Properties predicted by machine learning for real and hypothetical materials (not simulated directly)

## HfY<sub>2</sub>S<sub>5</sub> in Pnma
ML-r²SCAN results
vibrational free energy (100 K): 35.3 meV/atom